Estimates from a network trained on simulations for materials that may not exist (not calculations)

Q: What does ML-HSE06 give for GaO(NH2) in Pmm2?
A: The predicted band gap is 4.31 eV.

Q: What does ML-HSE06 give for SrCu4O3 in Cm?
A: The predicted band gap is 2.16 eV.

Q: What does ML-HSE06 give for Ni3HfSe2S2 in Cmm2?
A: The predicted band gap is 0.39 eV.

Task: estimate the ML-HSE06 result for PdSnS4 in P2/m.
Answer: predicted band gap 1.02 eV

Q: What does ML-HSE06 give for Sr3Nb6O11 in P-3m1?
A: The predicted band gap is 1.21 eV.

Task: estimate the ML-HSE06 result for Na2SnH2F8 in C2/m.
Answer: predicted band gap 7.75 eV

Task: estimate the ML-HSE06 result for YMn28Ni4Bi7As16 in Amm2.
Answer: predicted band gap 0.00 eV

Task: estimate the ML-HSE06 result for Sr3Ag12SnTe12 in P-1.
Answer: predicted band gap 0.29 eV

Q: What does ML-HSE06 give for AlMoS2 in P63/mmc?
A: The predicted band gap is 0.00 eV.

Task: estimate the ML-HSE06 result for PrB2O4I in P21 (remark: 4f levels left out).
Answer: predicted band gap 4.29 eV

Q: What does ML-HSE06 give for Ta3Nb2Au2 in P-1?
A: The predicted band gap is 0.00 eV.

Q: What does ML-GW (G₀W₀@r2SCAN) give for La2In2SnSe4 in Pa-3?
A: The predicted band gap is 1.68 eV.

Task: estimate the ML-HSE06 result for ordered CsAgSe0.5S0.5 in P21/m.
Answer: predicted band gap 2.75 eV

Task: estimate the ML-HSE06 result for Sr3Cu2C2Cl2O8 in P-4.
Answer: predicted band gap 3.53 eV

Q: What does ML-GW (G₀W₀@r2SCAN) give for K4SBr2 in I41/amd?
A: The predicted band gap is 4.52 eV.

Task: estimate the ML-HSE06 result for SiBCNH3Cl5 in P21/m.
Answer: predicted band gap 6.47 eV